A fitted model's guesses:

compound	method	electron barrier [eV]
interface between CuAu(101) and SnO₂(110)	ML-r²SCAN+rVV10 with HSE06 band edges	-0.11
interface between Pd(001) and brookite-structured TiO₂(001)	ML-r²SCAN+rVV10 with HSE06 band edges	1.03
interface between Cu(111) and SnO₂(110)	ML-r²SCAN+rVV10 with HSE06 band edges	-0.15
interface between Ir(111) and LiF(001)	ML-r²SCAN+rVV10 with HSE06 band edges	6.68
interface between V(110) and Sr-ended SrHfO₃(101)	ML-r²SCAN+rVV10 with HSE06 band edges	1.32
interface between Re(0001) and α-cristobalite-structured SiO₂(101)	ML-r²SCAN+rVV10 with HSE06 band edges	3.67
interface between Co(0001) and LaOBr(001)	ML-r²SCAN+rVV10 with HSE06 band edges	1.42
interface between Ni(001) and NaTaO₃(120)	ML-r²SCAN+rVV10 with HSE06 band edges	0.36
interface between Cu₃Au(111) and layered boron nitride-structured BN(0001)	ML-r²SCAN+rVV10 with HSE06 band edges	3.53
interface between CuPd(110) and tetragonal zirconia-structured HfO₂(001)	ML-r²SCAN+rVV10 with HSE06 band edges	2.07
interface between CuPd(110) and Mg₂SiO₄(100)	ML-r²SCAN+rVV10 with HSE06 band edges	3.84
Sb(0001) on MgAl2O4(001) (spinel structure)	ML-r²SCAN+rVV10 with HSE06 band edges	3.76